formula & functional & remark & W$_{sep}$ [J m⁻²] \\
\hline
film of NiAl(110) on ZrN(110) (rock salt type) & ML-r²SCAN+rVV10 & this method failed a lab check & 2.90 \\